Machine-learning estimates, not calculations

With surrogate r²SCAN+rVV10, we obtain for V2AlC (0001) on Bi2Te3 (0001) (remark: this method failed a lab check: work of separation) an ideal work of separation (W_sep) of 2.59 J m⁻².
Calculations on YGe3 (010) on PtGe (001) with surrogate r²SCAN+rVV10 yield an ideal work of separation (W_sep) of 2.43 J m⁻².
With surrogate r²SCAN+rVV10, we obtain for Ta2N (10-10) on Ti2O (01-11) an ideal work of separation (W_sep) of 3.47 J m⁻².
With surrogate r²SCAN+rVV10, we obtain for YGe (010) on InTe (110) an ideal work of separation (W_sep) of 1.47 J m⁻².
Calculations on Nb2C (100) on Pt2B (0001) with surrogate r²SCAN+rVV10 yield an ideal work of separation (W_sep) of 3.84 J m⁻².
With surrogate r²SCAN+rVV10, we obtain for ZrGe2 (010) on BiGaO3 (001) (remark: this method failed a lab check: work of separation) an ideal work of separation (W_sep) of 1.51 J m⁻².
Calculations on Ti (10-11) on TbMg (100) with surrogate r²SCAN+rVV10 yield an ideal work of separation (W_sep) of 2.8 J m⁻².
With surrogate r²SCAN+rVV10, we obtain for Fm-3m Ag(110) on Fm-3m YH2(110) an ideal work of separation (W_sep) of 1.64 J m⁻².
Calculations on ZrTe3 (001) on ZrPtGe (100) with surrogate r²SCAN+rVV10 yield an ideal work of separation (W_sep) of 2.19 J m⁻².
With surrogate r²SCAN+rVV10, we obtain for KAs (001) on InBr (010) an ideal work of separation (W_sep) of 0.39 J m⁻².
Calculations on R-3m PdCoO2(01-12) on P4/nmm Ta2Se(001) with surrogate r²SCAN+rVV10 yield an ideal work of separation (W_sep) of 0.65 J m⁻².
With surrogate r²SCAN+rVV10, we obtain for P63/mmc Ti(10-11) on Cmcm YGe(010) an ideal work of separation (W_sep) of 3.13 J m⁻².
With surrogate r²SCAN+rVV10, we obtain for P63/mmc Lu(10-11) on Pm-3m MgAg(111) an ideal work of separation (W_sep) of 2.53 J m⁻².
Calculations on Zr2Se (110) on Hf3Ge2 (100) with surrogate r²SCAN+rVV10 yield an ideal work of separation (W_sep) of 3.46 J m⁻².
With surrogate r²SCAN+rVV10, we obtain for Bi2O2Se (103) on AlF3 (11-20) an ideal work of separation (W_sep) of 0.62 J m⁻².
With surrogate r²SCAN+rVV10, we obtain for Pm-3n Mo3Ge(111) on Im-3m V(110) an ideal work of separation (W_sep) of 4.84 J m⁻².
Calculations on Ba3SnO (111) on hexagonal Co (0001) with surrogate r²SCAN+rVV10 yield an ideal work of separation (W_sep) of 2.29 J m⁻².
With surrogate r²SCAN+rVV10, we obtain for AgAlS2 (110) on InOF (100) an ideal work of separation (W_sep) of 2.02 J m⁻².
Calculations on TiAl (101)/NaCl (001) with surrogate r²SCAN+rVV10 (remark: this method failed a lab check: a work of adhesion's change between two substrates) yield a separation work of 0.35 J m⁻².
With surrogate r²SCAN+rVV10, we obtain for Ir (110) on CaZnF4 (101) (remark: this method failed a lab check: work of separation) an ideal work of separation (W_sep) of 1.17 J m⁻².
With surrogate r²SCAN+rVV10, we obtain for Ibam Ba2ZnAs2(010) on Pm-3m TlBr(110) an ideal work of separation (W_sep) of 0.66 J m⁻².
Calculations on PdCoO2 (01-12) on KCl (110) with surrogate r²SCAN+rVV10 (remark: this method failed a lab check: work of separation) yield an ideal work of separation (W_sep) of 0.76 J m⁻².
With surrogate r²SCAN+rVV10, we obtain for KNdS2 (0001) on Sr2NI (0001) an ideal work of separation (W_sep) of 0.31 J m⁻².
Calculations on Fe (110)/W5Si3 (101) with surrogate r²SCAN+rVV10 (remark: this method has passed no lab check, and failed one on pairs that react) yield a separation work of 4.61 J m⁻².